Estimated by a model fitted to DFT

| Formula | Space group | System | Theory | Result |
|---|---|---|---|---|
| monoclinic hafnia | P2₁/c | nearest-neighbor Sn_{Hf}–Nᵢ pair | surrogate DFT-HSE06 | binding energy (positive if they attract) (Sn_Hf(0) + N_i(-3) → Sn_Hf–N_i(-3)) 0.41 eV |
| corundum (aluminum oxide) | - | nearest-neighbor Ca_{Al}–Coᵢ pair | estimated DFT-HSE06 | binding energy (positive if they attract) (Ca_Al(-1) + Co_i(+1) → Ca_Al–Co_i(0)) 0.69 eV |